Predictions of a model fitted to DFT for real and hypothetical materials:

Crystal; Space group; System; Theory; Remark; Ionisation energy [eV]
Ba2TbNbO6 (barium terbium niobium oxide); Fm-3m, No. 225; (111) face, from the bulk band edges; ML-r²SCAN; 4f levels left out; 3.0
ScGa3N4 (scandium gallium nitride); Cmc2_1, No. 36; (110) face, from the bulk band edges; ML-HSE06; -; 5.9
BaPuO3 (barium plutonium oxide); R-3m, No. 166; (10-11) face, from the bulk band edges; ML-r²SCAN; -; 3.1
Mg2CdZnTe4 (magnesium cadmium zinc telluride); I-4, No. 82; (102) face, from the bulk band edges; ML-HSE06; -; 6.1
LaMoO4Cl(001) surface; C2/m, No. 12; from the bulk band edges; ML-HSE06; -; 9.0
CaBaF5 (calcium barium fluoride); P2_1/c, No. 14; (011) face, from the bulk band edges; ML-HSE06; -; 9.2
K2CuNpO6 (potassium copper neptunium oxide); I4/m, No. 87; (310) face, from the bulk band edges; ML-HSE06; -; 7.0
MnCoO3; Pbcn; (110) surface, from the bulk band edges; ML-r2SCAN+U; -; 6.6
LaSiO3F; P-62c; (0001) surface, from the bulk band edges; ML-r²SCAN; -; 6.4
Ca3Lu2O6 (calcium lutetium oxide); C2/m, No. 12; (100) face, from the bulk band edges; ML-HSE06; -; 5.1
Ca2Mg(BO3)2(31-2) surface; C2/m, No. 12; from the bulk band edges; ML-HSE06; -; 6.6
Mg7Hg8TcSe8S8(11-20) surface; R3m, No. 160; from the bulk band edges; ML-r2SCAN+rVV10; -; 5.2
Li2(NH3)2B12H12; P-3m1; (01-11) surface, from the bulk band edges; ML-r2SCAN+rVV10; -; 7.4
NaAlGeSe4(101) surface; I-4, No. 82; from the bulk band edges; ML-r²SCAN; -; 6.0
In2O3; C2/m; (11-2) surface, from the bulk band edges; ML-HSE06; -; 7.6
ScSi3N5(001) surface; P2_12_12_1, No. 19; from the bulk band edges; ML-r²SCAN; -; 5.9
Ta4Rh5Sb5 (tantalum rhodium antimonide); I-4, No. 82; (120) face, from the bulk band edges; ML-HSE06; -; 5.0
In2CTe(102) surface; I-42d, No. 122; from the bulk band edges; ML-HSE06; -; 5.2
YTaO4 (yttrium tantalum oxide); P2/c, No. 13; (010) face, from the bulk band edges; ML-HSE06; -; 8.7
InLuO4; Fd-3m; (311) surface, from the bulk band edges; ML-HSE06; -; 6.6
MgZn2N2 (magnesium zinc nitride); P-3m1, No. 164; (01-11) face, from the bulk band edges; ML-HSE06; -; 3.9
BaSi(PO4)2(100) surface; C2/m, No. 12; from the bulk band edges; ML-r²SCAN; -; 9.5
BaSrHfNiO6(331) surface; Fm-3m, No. 225; from the bulk band edges; ML-r2SCAN+U; -; 6.1
Ba2CrNbO6; P63/mmc; (10-10) surface, from the bulk band edges; ML-HSE06; -; 5.2